SbH10F2I4NO2 has an ML-estimated atomic volume of 17.35 Å³ at room temperature.
> what's the room-temperature ML-estimated atomic volume of OPV [#62]?
12.15 Å³